Predictions of a model fitted to DFT for real and hypothetical materials (not first-principles results).

RuIn2Zn6Y2 [Pmm2, orthorhombic] was studied in ML-r2SCAN, where its formation energy with spin-orbit coupling equals -0.31 eV/atom.
RbBe2F5 [C2] (at 300 K) was studied in ML-r2SCAN, where its lattice thermal conductivity (c) equals 0.94 W/(m K).